Predictions of a model fitted to DFT for real and hypothetical materials.

Crystal  Symmetry  Method  Phonon-limited resistivity at 300 K [μΩ cm]
cubic Sc2IrRh  Fm-3m  ML-r2SCAN meta-GGA  5
cubic KZn2  Fd-3m  ML-DFT (PBEsol)  22
monoclinic PtAuTe4  P2/m  ML-PBEsol + spin-orbit coupling  30
hexagonal ThPt2  P6_3/mmc  ML-r2SCAN meta-GGA  46
monoclinic TiZn13Pd2Rh4  C2/c  ML-r2SCAN meta-GGA  32
YNiAl3  Pnma  ML-r2SCAN meta-GGA  24
orthorhombic MgGaIr2  Imm2  ML-PBEsol + spin-orbit coupling  6
hexagonal Zr5Pt3C  P6_3/mcm  ML-r2SCAN meta-GGA  141
rhombohedral Sr3MgSi8  R32  ML-DFT (PBEsol)  66
rhombohedral SrHo6Co2Re3Ge8  R3m  ML-r2SCAN meta-GGA  137
hexagonal HfCr3NiAs5  P6_3mc  ML-r2SCAN meta-GGA  85
rhombohedral Ba2PtInO6  R-3m  ML-r2SCAN meta-GGA  152
cubic Zr3TaN4  Im-3m  ML-r2SCAN meta-GGA  22
orthorhombic SrGe  Cmcm  ML-r2SCAN meta-GGA  42
tetragonal TbNb  P4/mmm  ML-r2SCAN meta-GGA  57
orthorhombic Y2Ni3Au5  Cmc2_1  ML-r2SCAN meta-GGA  38